ML estimates for real and hypothetical materials

When CrB(111)/BaZrO₃(100) is calculated with ML-r2SCAN+rVV10 with HSE06 band edges (remark: this method failed a lab check), the Schottky barrier height for electrons is 1.8 eV.
We ran ML-r2SCAN+rVV10 with HSE06 band edges on Ti₅Si₄(001)/RhF₃(101̄4) (remark: this method failed a lab check) and found that its Schottky barrier height for electrons is 1.3 eV.
We ran ML-r2SCAN+rVV10 with HSE06 band edges on Pm-3m VRh3(100) on Cc Cu2SnS3(010) (remark: this method failed a lab check) and found that its Schottky barrier height for electrons is -0.2 eV.
When Au(100)/Bi₂Se₃(0001) is calculated with ML-r2SCAN+rVV10 with HSE06 band edges (remark: this method failed a lab check), the Schottky barrier height for electrons is -0.8 eV.
When P6/mmm BaAg5(0001) on Fm-3m RbBr(100) is calculated with ML-r2SCAN+rVV10 with HSE06 band edges (remark: this method failed a lab check), the Schottky barrier height for electrons is 1.5 eV.
When Fm-3m Al(111) on P3221 SiO2(10-10) is calculated with ML-r2SCAN+rVV10 with HSE06 band edges (remark: this method failed a lab check), the Schottky barrier height for electrons is 3.1 eV.
We ran ML-r2SCAN+rVV10 with HSE06 band edges on PdSi(011)/CaIn₂P₂(0001) (remark: this method failed a lab check) and found that its Schottky barrier height for electrons is 1.1 eV.
We ran ML-r2SCAN+rVV10 with HSE06 band edges on HoTl(111)/Th₃N₄(0001) (remark: this method failed a lab check; 4f levels left out) and found that its Schottky barrier height for electrons is 0.6 eV.
We ran ML-r2SCAN+rVV10 with HSE06 band edges on ScAl₃(100)/orthorhombic BiVO₄(010) (remark: this method failed a lab check) and found that its Schottky barrier height for electrons is 0.3 eV.
We ran ML-r2SCAN+rVV10 with HSE06 band edges on Fd-3m LaPt2(110) on I-42d MgSiAs2(001) (remark: this method failed a lab check) and found that its Schottky barrier height for electrons is 0.8 eV.
When P63/mmc Re(10-10) on Cmc21 SrBi2Ta2O9(100) is calculated with ML-r2SCAN+rVV10 with HSE06 band edges (remark: this method failed a lab check), the Schottky barrier height for electrons is 0.9 eV.
We ran ML-r2SCAN+rVV10 with HSE06 band edges on Ag(111)/SrCl₂(111) (remark: this method failed a lab check) and found that its Schottky barrier height for electrons is 2.6 eV.
When I4/m Nb5Se4(110) on R3c Ag3AsSe3(11-20) is calculated with ML-r2SCAN+rVV10 with HSE06 band edges (remark: this method failed a lab check), the Schottky barrier height for electrons is 0.8 eV.
We ran ML-r2SCAN+rVV10 with HSE06 band edges on NiAl(110)/InF₃(011̄2) (remark: this method failed a lab check) and found that its Schottky barrier height for electrons is 0.5 eV.
When P-3m1 NiTe2(0001) on Pmn21 Cu2MgSiS4(010) is calculated with ML-r2SCAN+rVV10 with HSE06 band edges (remark: this method failed a lab check), the Schottky barrier height for electrons is 2.0 eV.
We ran ML-r2SCAN+rVV10 with HSE06 band edges on Rh₂P(100)/Na₃Sb(101̄1) (remark: this method failed a lab check) and found that its Schottky barrier height for electrons is -0.3 eV.